1. Ba3Sn4Bi4 in P6_3mc, no. 186: ML-r²SCAN+rVV10 A_U 1.37
2. orthorhombic lutetium nickelate: ML-r²SCAN+U absolute value of the spin polarization at E_F 100.0 %
3. LiScSnS4 in Imma, no. 74, at 300 K: ML-r2SCAN meta-GGA phonon thermal conductivity parallel to c 4.9 W/(m·K)
4. Be2GeSiAs4 in I-4: ML-r²SCAN + SOC coefficient α of the SOC-induced valence-band spin splitting 0.0908 eV Å
5. LaC6 in P41212: ML-r2SCAN meta-GGA hyperbolic window width 0.001 eV
6. cesium (110) contact on disilicon dinitride oxide (010): ML-r²SCAN+rVV10 with HSE06 band edges (remark: this method failed a lab check) p-type Schottky barrier 3.92 eV
7. Mg3RhPdGa3Ge in P-6, no. 174: ML-r2SCAN meta-GGA imaginary dielectric function ε_2 (interband only) at 0.75 eV 47.0
8. K6Li2Eu2Cr3Br20 in I4/mmm: ML-r²SCAN+U+rVV10 elastic stiffness C11 35 GPa